rhombohedral Co3Mn4Mg7Sr3 [R3m, rhombohedral], (02-21) surface plane by ML-r²SCAN → work function 3.1 eV